Q: What does ML-DD-RSH-CAM give for tetragonal lithium indium disulfide (I-42d)?
A: The predicted band gap is 4.13 eV.

Task: estimate the ML-DFT-HSE06 result for cubic Cu3Dy3Sb4 (I-43d) (remark: 4f levels left out).
Answer: predicted band gap 0.63 eV

Task: estimate the ML-HSE06+D3 result for hexagonal Al3Se7V2 (P-6).
Answer: predicted band gap 1.26 eV

Q: What does ML-G0W0 with spin-orbit coupling give for orthorhombic silver tetrathioarsenate (Pmn21)?
A: The predicted band gap is 1.52 eV.

Task: estimate the ML-DFT-HSE06 result for orthorhombic BrCoSe (Pmmn).
Answer: predicted band gap 0.25 eV

Q: What does ML-DFT-HSE06 give for monoclinic Ag2Ba2CaS4 (C2/m)?
A: The predicted band gap is 2.32 eV.

Task: estimate the ML-DFT-HSE06 result for triclinic C7H6BrN3O (P-1).
Answer: predicted band gap 3.78 eV

Task: estimate the ML-DFT-HSE06 result for Rh2ZnGe2 (P-3m1).
Answer: predicted band gap 0.00 eV